Neural-network predictions for real and hypothetical materials

| Formula | Symmetry | Theory | Estimated energy gap [eV] |
|---|---|---|---|
| GdIn3Ni5Sn4 | P63/mmc, No. 194 | ML-hybrid DFT (HSE06) | 0.00 |